Within ML-r2SCAN+U, orthorhombic Sr2Mn2O5 (space group Cmmm) (remark: without LO-TO splitting) is found to have a highest Γ-point phonon frequency of 664 cm⁻¹.

Within ML-DFT-r2SCAN, triclinic K5TeWO4F7 (space group P1) (remark: without LO-TO splitting) is found to have a highest Γ-point phonon frequency of 940 cm⁻¹.

monoclinic Gd3SrAlS7 (space group P2) was studied in ML-DFT-r2SCAN (remark: without LO-TO splitting), where its highest Γ-point phonon frequency equals 475 cm⁻¹.

tetragonal ZrSc2Ti3Si8 (space group I4/mmm) was studied in ML-DFT-r2SCAN (remark: without LO-TO splitting), where its highest Γ-point phonon frequency equals 444 cm⁻¹.

Within ML-r2SCAN+U, monoclinic FrGdW2O8 (space group C2/c) (remark: without LO-TO splitting) is found to have a highest Γ-point phonon frequency of 931 cm⁻¹.

Within ML-DFT-r2SCAN, Be5PoTe2Se2 (space group R3m) (remark: without LO-TO splitting) is found to have a highest Γ-point phonon frequency of 574 cm⁻¹.

Within ML-DFT-r2SCAN, LuScP2 (space group P4/mmm) (remark: without LO-TO splitting) is found to have a highest Γ-point phonon frequency of 306 cm⁻¹.

Within ML-r2SCAN+rVV10, monoclinic Sr4As2Se (space group P2) (remark: without LO-TO splitting) is found to have a highest Γ-point phonon frequency of 190 cm⁻¹.

Within ML-DFT-r2SCAN, NaVNbO5 (space group P21/c) (remark: without LO-TO splitting) is found to have a highest Γ-point phonon frequency of 930 cm⁻¹.

Within ML-DFT-r2SCAN, monoclinic SrScZrN3 (space group P21/m) (remark: without LO-TO splitting) is found to have a highest Γ-point phonon frequency of 673 cm⁻¹.

inverse spinel magnesium indate (space group Imma) was studied in ML-r2SCAN+rVV10 (remark: without LO-TO splitting), where its highest Γ-point phonon frequency equals 657 cm⁻¹.

monoclinic Rb3YNp2Te6 (space group Cm) was studied in ML-r2SCAN+rVV10 (remark: without LO-TO splitting), where its highest Γ-point phonon frequency equals 152 cm⁻¹.

Within ML-r2SCAN+rVV10, hexagonal Al3C2N (space group P63/mmc) (remark: without LO-TO splitting) is found to have a highest Γ-point phonon frequency of 976 cm⁻¹.

monoclinic Rb2SnI4 (space group P21/m) was studied in ML-r2SCAN+U+rVV10 (remark: without LO-TO splitting), where its highest Γ-point phonon frequency equals 147 cm⁻¹.

tetragonal Sr2CuGaO3S (space group P4/nmm) was studied in ML-r2SCAN+rVV10 (remark: without LO-TO splitting), where its highest Γ-point phonon frequency equals 661 cm⁻¹.

trigonal Zr2Bi2N (space group P-3m1) was studied in ML-DFT-r2SCAN (remark: without LO-TO splitting), where its highest Γ-point phonon frequency equals 507 cm⁻¹.

Within ML-r2SCAN+rVV10, SrNb2O6 (space group Fm-3m) (remark: without LO-TO splitting) is found to have a highest Γ-point phonon frequency of 844 cm⁻¹.

Within ML-DFT-r2SCAN, K2ZnIn2Fe4O11 (space group P1) (remark: without LO-TO splitting) is found to have a highest Γ-point phonon frequency of 726 cm⁻¹.

Within ML-DFT-r2SCAN, orthorhombic NaLi2VO4 (space group Pmn21) (remark: without LO-TO splitting) is found to have a highest Γ-point phonon frequency of 878 cm⁻¹.

orthorhombic Cd24Zn7NiO32 (space group Cmm2) was studied in ML-DFT-r2SCAN (remark: without LO-TO splitting), where its highest Γ-point phonon frequency equals 557 cm⁻¹.

Within ML-DFT-r2SCAN, orthorhombic CaTi2O5 (space group Cmcm) (remark: without LO-TO splitting) is found to have a highest Γ-point phonon frequency of 818 cm⁻¹.

Ba4Cd2Cu3Bi8 (space group I4/mmm) was studied in ML-DFT-r2SCAN (remark: without LO-TO splitting), where its highest Γ-point phonon frequency equals 168 cm⁻¹.

Within ML-DFT-r2SCAN, monoclinic YHf2ZrSb4 (space group P2/m) (remark: without LO-TO splitting) is found to have a highest Γ-point phonon frequency of 202 cm⁻¹.

MgIn4Te3 (space group P2/c) was studied in ML-r2SCAN+rVV10 (remark: without LO-TO splitting), where its highest Γ-point phonon frequency equals 188 cm⁻¹.